Estimates, from a fitted model

Columns: ML-estimated formation enthalpy [eV/atom]; ML-estimated point of fusion [kelvin]
ZnTeH2O4 is -1.3 772
YAu11 is -0.22 1354
NbF4 is -3.1 790
NbB0.8712Al0.0088 is -0.79 3105
TiCl is -1.3 1198
O3Ru2 (Fdd2) is -1.0 1601
Sc2H11 is -0.22 528
Ni3Sb2 is -0.28 1309
SrTe2 is -1.3 1381
MoS0.5Se1.5 is -0.8 1471
CsAuF4 is -1.9 638
RbBa4Si7PO17 is -3.1 1589
AgH2NO3 (P21/c) is -0.41 418
Mn4Ge11 is -0.05 952
Nb2TeO6 is -2.3 1429
Br16Cs2K8Mn3 is -1.8 774
InCl3 is -1.4 681
Cu2NF (Fm-3m) is -0.27 822
LiNdSeO4 is -2.4 1236
RuPt9 is 0.03 1810
NaEuF4 is -3.8 1241
Na2H2SeO5 is -1.4 661
Ca3WSe6 is -1.4 1327
LuBr3 is -2.1 1227